compound & space group & case & method & remark & result \\
\hline
GaAs & F-43m & N on As's site, in the growth that favours it most & ML-r2SCAN with HSE06 band edges & further charges may be stable & formation energy with the Fermi level at midgap 1.77 eV \\
SiY₇ & P6₃/mmc, No. 194 & - & ML-DFT-r2SCAN & - & predicted bandgap 0.00 eV \\
amorphous Al73Hf27 oxynitride with 11% N & - & - & ML-r2SCAN+rVV10 & a learned potential made the glass & modulus of elasticity 162 GPa \\
CaGe₆IrNi₃Y₂Zn₂ & I-4m2, No. 119 & - & ML-DFT-r2SCAN & - & rigidity modulus 52 GPa \\
BaPbO₃(121)/AlInAs₂(100) [zincblende (110)] stack & - & - & ML-r2SCAN+rVV10 with HSE06 band edges & - & ΔEv (film relative to the substrate) -1.27 eV \\
glassy (ZnO)₀.₈₄(GeO₂)₀.₁₄(SrO)₀.₀₂ & - & - & ML-DFT-r2SCAN & a learned potential made the glass & static dielectric constant ε0 11.8 \\
amorphous N65In35 oxide & - & - & ML-r2SCAN+rVV10 & a learned potential made the glass & energy of formation -1.42 eV per atom \\
junction between In₀.₂₅Al₀.₇₅As₀.₈₁₂₅P₀.₁₈₇₅ and InAlP (In fraction 0.3125) on a (001) GaAs substrate & - & - & ML-HSE06 with spin–orbit coupling & this method failed a lab check & ΔEv (first layer relative to the second layer) 0.41 eV \\
Cs₂Li₂O₄Ti & P-1, No. 2 & - & ML-r2SCAN+U & - & predicted bandgap 4.60 eV \\
junction between AlGaN (Al fraction 0.25) and MgZnO (Mg fraction 0.3125) on a (0001) GaN substrate & - & - & ML-HSE06 with spin–orbit coupling & this method failed a lab check & ΔEv (first layer relative to the second layer) 0.02 eV \\
Ti(0001)/Nb₂C(011) interface & - & - & ML-r2SCAN+rVV10 & this method failed a lab check & work of separation (WoS) 4.48 J/m^2 \\
glassy (SiO₂)₀.₇₅₄(La₂O₃)₀.₁₄₃(TiO₂)₀.₁₀₃ & - & - & ML-r2SCAN+rVV10 & a learned potential made the glass & energy of formation -3.21 eV per atom \\
amorphous Zr92Ti8 oxynitride with 6% N & - & - & ML-r2SCAN with HSE06's shift & a learned potential made the glass; this method failed a lab check & predicted E_Tauc 4.00 eV \\
Cd₃HgS₄ & P-43m, No. 215 & Mg interstitial & an ML model of the study of a defect (r2SCAN+rVV10, against HSE06's band edges, with one trapped carrier's self-interaction removed) & further charges may be stable & defect formation energy E_f (EF at midgap, most favorable chemical potentials) 1.03 eV \\
amorphous Sb36Ge6Se58 & - & - & ML-r2SCAN+rVV10 & a learned potential made the glass & modulus of elasticity 19.0 GPa \\
Ag₅F₈K & C2, No. 5 & - & ML-DFT-r2SCAN & - & predicted bandgap 0.17 eV \\